# Predictions of a model fitted to DFT for possibly hypothetical materials (not calculations)

ML-HSE06 run on aluminum orthotantalate (No. 60), Co at the Ta position (CoTa) (remark: further charges may be stable) finished: E(+/0) - E_VBM = 0.53 eV
ML-HSE06 run on MgSiAsP (No. 9), Ce at the Mg position (CeMg) (remark: further charges may be stable) finished: E(+/0) - E_VBM = 1.84 eV
ML-HSE06 run on Zn56Mg7CaO64 (No. 8), Cl at the O position (ClO) (remark: further charges may be stable) finished: E(+/0) - E_VBM = 2.84 eV
ML-HSE06 run on Nb2Se9 (No. 2), Zn at the Se position (ZnSe) (remark: further charges may be stable) finished: E(+/0) - E_VBM = 0.34 eV
ML-HSE06 run on NbO5As (No. 85), O self-interstitial (O_i) (remark: further charges may be stable) finished: E(+/0) - E_VBM = 2.25 eV
ML-r²SCAN with HSE06 band edges run on Be2TlRb3F8 (No. 164), Tl-site vacancy (VTl) (remark: further charges may be stable) finished: E(+/0) - E_VBM = 1.14 eV
ML-DD-RSH-CAM run on Al3Na2P3 (No. 12), Al-site vacancy (VAl) (remark: further charges may be stable) finished: E(+/0) - E_VBM = 0.46 eV
ML-HSE06 run on ordered Mg0.25Cd0.75S (No. 215), In at the Cd position (InCd) (remark: further charges may be stable) finished: E(+/0) - E_VBM = 2.68 eV
ML-DD-RSH-CAM run on ScIn3C3 (P63/mmc), C vacancy (remark: further charges may be stable) finished: E(+/0) - E_VBM = 0.54 eV
ML-HSE06 run on CaTbCsSe3 (No. 63), Tb-on-Ca antisite (TbCa) (remark: further charges may be stable; 4f levels left out) finished: E(+/0) - E_VBM = 2.83 eV
ML-HSE06 run on Sr4Ba3O7 (No. 71), Er at the Sr position (ErSr) (remark: further charges may be stable; 4f levels left out) finished: E(+/0) - E_VBM = 3.89 eV
ML-DD-RSH-CAM run on SrAu2O4 (I41/a), Li on Sr's site (remark: further charges may be stable) finished: E(+/0) - E_VBM = 0.47 eV
ML-HSE06 run on Cu3Rb8K4As6 (No. 107), K self-interstitial (K_i) (remark: further charges may be stable) finished: E(+/0) - E_VBM = 1.00 eV
ML-HSE06 run on strontium trisulfide (No. 113), As at the S position (AsS) (remark: further charges may be stable) finished: E(+/0) - E_VBM = 0.55 eV
ML-HSE06 run on ordered Mg0.5Zn0.5Se (No. 173), Al at the Zn position (AlZn) (remark: further charges may be stable) finished: E(+/0) - E_VBM = 2.99 eV
ML-r²SCAN with HSE06 band edges run on BaNiC2 (Amm2), C vacancy (remark: further charges may be stable) finished: E(+/0) - E_VBM = 0.47 eV
ML-HSE06 run on ordered InAs0.25P0.75 (No. 38), S at the P position (SP) (remark: further charges may be stable) finished: E(+/0) - E_VBM = 1.09 eV
ML-r²SCAN with HSE06 band edges run on LaLi6Ba3As17 (No. 12), Ba-site vacancy (VBa) (remark: further charges may be stable) finished: E(+/0) - E_VBM = 0.12 eV
ML-r²SCAN with HSE06 band edges run on Cs3IO5 (No. 63), Cl at the O position (ClO) (remark: further charges may be stable) finished: E(+/0) - E_VBM = 1.58 eV
ML-r²SCAN with HSE06 band edges run on dicalcium germanate (No. 14), Ge-on-O antisite (GeO) (remark: further charges may be stable) finished: E(+/0) - E_VBM = 3.31 eV
ML-HSE06 run on Cd(NH3)F2 (Cm), Ca on Cd's site (remark: further charges may be stable) finished: E(+/0) - E_VBM = 0.93 eV
ML-r²SCAN+rVV10 with HSE06 band edges run on Cd3Se2S (No. 9), F at the Se position (FSe) (remark: further charges may be stable) finished: E(+/0) - E_VBM = 1.67 eV
ML-r²SCAN+rVV10 with HSE06 band edges run on Rh2ZnSe4 (No. 227), F at the Rh position (FRh) (remark: further charges may be stable) finished: E(+/0) - E_VBM = 0.47 eV